A fitted model's guesses for real and hypothetical materials (not simulated directly):

At the ML-r2SCAN level, tetragonal In4CoAlSi4 [P4mm] shows a size of the spin polarisation at Fermi level of 1.9 %.